Surrogate-model predictions

[surrogate HSE06] cuprite Cu2O, nearest-neighbour configuration of a single Na atom replacing Cu and substitutional Ge on the Cu site (remark: shallow levels aren't counted): 0/-1 level, VBM-referenced = 1.92 eV
[ML-predicted HSE06] alpha-Al2O3 in R-3c, substitutional Mg on the Al sublattice paired with S in place of one O atom (remark: shallow levels aren't counted): transition level for +3/+1 relative to the VBM = 1.19 eV
[ML-HSE06] wurtzite GaN, Re on Ga's site next to interstitial C (remark: shallow levels aren't counted): transition level for +2/+1 relative to the VBM = 1.38 eV
[surrogate HSE06] zinc-blende GaAs in F-43m, nearest-neighbor pair of Nb at a Ga site and Be on the Ga site (remark: shallow levels aren't counted): position of the +1/0 level above the VBM = 0.65 eV
[estimated HSE06] monoclinic HfO2, Nb_Hf-Cu_i complex (remark: shallow levels aren't counted): 0/-2 ionization level above the VBM = 5.13 eV
[ML-HSE06] β-Ga2O3, complex of Mo on the Ga sublattice and Ca on the Ga sublattice at nearest-neighbour separation (remark: shallow levels aren't counted): transition level above valence band (+1/0) = 2.44 eV
[surrogate HSE06] wurtzite AlN in P63mc, complex of In substituting for Al and a Na interstitial (remark: shallow levels aren't counted): transition level above valence band (+1/-1) = 5.16 eV
[estimated HSE06] CuAu-I ordered InGaAs2, single F atom replacing As adjacent to the Ti-on-In substitution, an ordered alloy (remark: shallow levels aren't counted): transition level above valence band (+1/-1) = 0.63 eV
[ML-predicted HSE06] rhombohedral LaAlO3 in R-3c, 1NN complex of a single Nb atom replacing Al with Zr occupying one La site (remark: shallow levels aren't counted): ε(+3/+2) above the valence band maximum = 3.67 eV
[surrogate HSE06] crystalline InGaZnO4, with Ga and Zn ordered in rows, interstitial F atom and one P atom in place of a host Ga atom side by side (remark: shallow levels aren't counted): thermodynamic +2/+1 level above the valence band = 0.17 eV
[ML-HSE06] monoclinic ZrO2 in P21/c, 1NN complex of substitutional Mo on the Zr site with one Ge atom in place of a host Zr atom (remark: shallow levels aren't counted): transition level above valence band (-2/-3) = 4.84 eV
[ML-HSE06] α-quartz SiO2, Na replacing a Si atom next to a H_i interstitial (remark: shallow levels aren't counted): energy of the -1/-2 transition above the valence band top = 3.63 eV
[ML-predicted HSE06] h-BN in P63/mmc, complex of a P atom occupying a N site and Ti substituting for B (remark: shallow levels aren't counted): ε(+3/+1) referenced to the valence band edge = 0.09 eV
[surrogate HSE06] diamond cubic Si in Fd-3m, nearest-neighbor pair of interstitial Si and interstitial Mn (remark: shallow levels aren't counted): transition level above valence band (0/-1) = 1.13 eV
[ML-predicted HSE06] rutile SnO2 in P42/mnm, nearest-neighbour pair of a single I atom replacing O and interstitial Li (remark: shallow levels aren't counted): transition level above valence band (+4/+2) = 0.13 eV
[ML-HSE06] zinc-blende CdTe in F-43m, nearest-neighbour pair of Mg on the Cd sublattice and substitutional Cu on the Cd site (remark: shallow levels aren't counted): 0/-1 charge-state transition energy above the VBM = 0.28 eV